Estimated by a model fitted to DFT

At the surrogate r2SCAN+rVV10 level, CuZn(110) on a CuAl2-type Ni2B(112) substrate (remark: this method has passed no lab check, and failed one on pairs that react) shows an interface separation energy of 3.39 J/m^2. According to surrogate r2SCAN+rVV10, Ac(111) on top of SrPd5(0001) has a work of separation per unit area of 3.96 J/m^2. At the surrogate r2SCAN+rVV10 level, Y5Ge3(0001) on top of Sb2Te3(0001) (remark: this method failed a lab check: work of separation) shows a work of separation per unit area of 2.2 J/m^2. At the surrogate r2SCAN+rVV10 level, Mo3Ga(111) on top of TaVO5(010) (remark: this method failed a lab check: work of separation) shows a work of separation per unit area of 2.07 J/m^2. According to surrogate r2SCAN+rVV10, PtS(110) on top of ScVO4(110) has a work of separation per unit area of 0.65 J/m^2. According to surrogate r2SCAN+rVV10, Fddd TiGe2(010) on Fm-3m Ir(111) has a work of separation per unit area of 3.81 J/m^2. According to surrogate r2SCAN+rVV10, ZnSiAs2(110) on top of GaP(110) has a work of separation per unit area of 1.93 J/m^2. According to surrogate r2SCAN+rVV10, Ru(10-10) on top of TaN(11-20) (P-62m) has a work of separation per unit area of 3.38 J/m^2.